crystal, theory, remark, result
"a-In–Sn–O (38.1 at.% In, 1.6 at.% Sn and 60.3 at.% O)", ML-r2SCAN, a learned potential made the glass, static dielectric constant 16.0
rhombohedral LiPb(10-11) grown on monoclinic Te2O5(001), ML-r2SCAN+rVV10, this method failed a lab check, work of separation 2.19 J/m²